Neural-network predictions for real and hypothetical materials (not first-principles results)

formula; space group; case; method; remark; result
amorphous Si13Ge10Se43Te34; -; -; ML-r2SCAN; a learned potential made the glass; static dielectric constant 11.7
yttrium tantalum vanadium oxide (Y7TaV8O32); Pc; -; ML-HSE06; -; estimated band gap Eg 1.87 eV
scandium gallium arsenide (ScGaAs2); Pmc21; (010) surface; ML-r2SCAN+rVV10; -; E_vac − E_VBM 5.21 eV
In0.5Ga0.5P/In0.875Al0.125P interface, pseudomorphic on InP(110); -; -; ML-HSE06 with spin–orbit coupling; this method failed a lab check; hole barrier from the first layer into the second layer 0.19 eV
Ru-Pt compound Ru63Pt; Fmm2; -; ML-r2SCAN; -; enthalpy of formation 0.02 eV per atom
tetragonal spinel zinc germanate; -; O_i; ML-r2SCAN with HSE06 band edges; further charges may be stable; (+1/0) donor level above the valence band 1.17 eV
Mg13Ni4VO18; P4/nmm; (101) surface; ML-RPBE; -; ΔE_O (RPBE) -0.21 eV
copper indium aluminum telluride (Cu2InAlTe4); I-4; Si_Al, growth conditions most conducive to defect formation; ML-r2SCAN+rVV10 with HSE06 band edges; further charges may be stable; defect formation energy at mid-gap 0.80 eV
Cu2ScGaO4; P-3m1; -; ML-r2SCAN0; -; estimated band gap Eg 3.52 eV
AlAs0.8125P0.1875/In0.75Al0.25P interface, pseudomorphic on GaAs(110); -; -; ML-HSE06 with spin–orbit coupling; this method failed a lab check; hole barrier from the first layer into the second layer -0.15 eV
Zr-Zn-Al compound ZrZnAl; Imma; (112) surface; ML-r2SCAN; -; surface energy per unit area 1.83 J/m²
iron scandium oxide (Fe2Sc4O9); P-3c1; -; ML-HSE06, on the structure from r2SCAN+U; -; high-frequency dielectric constant 4.49